Estimates, from a fitted model

Columns: ML-estimated thermal conductivity [W/m·K]; ML-estimated highest phonon frequency [cm⁻¹]
Ca0.15Sr0.85F2 (Fm-3m): 3.75, 350
Mg6Ni16P7: 7.3, 420
Na5Sc4Hf4O16F: 2.36, 760
CeB4BrH2O8: 3.51, 2300
Sr4NdB3O10: 1.42, 1300
Cr7N3 (Pbca): 8.2, 640
Ba2Ti2V6O21: 2.10, 980
Rb2MoCl6: 1.02, 350
Ca4ErSb3O10: 1.71, 730
Na3Zn2Sn2P5: 1.71, 350
BaMn2WO8: 1.98, 860
GaP0.3Sb0.7: 8.6, 340
Li0.83InAg0.17Se2: 2.19, 330
Rb3Bi2I6Cl3 (P-3m1): 0.245, 220
Zr0.27Ti0.73CoSb: 13.9, 280
KGaP2S7: 1.23, 600
GeP3RuO11 (R-3c): 3.50, 1200
Ba0.4Sr0.6Ga2SnS6: 0.78, 410
GaP2: 7.5, 440
CrAs2: 6.4, 320
FeAs0.94P0.06: 3.87, 350
Ga5AgSe8 (Fd-3m): 1.72, 290
ordered Cd0.875Hg0.125Te: 1.38, 160
Ba4Mn3CO12: 1.84, 1100
Sb2Te1.35Se1.65: 0.90, 180
YIrSb (F-43m): 8.5, 200
Sr0.9Ba0.1Cl2: 1.36, 210
EuNaP: 2.24, 220
BaAg2SnSe3.6S0.4: 0.384, 300
SrHo2Se4: 1.61, 200
VCuO2 (R3m): 4.83, 720
Tb2Ni7As4: 10.7, 280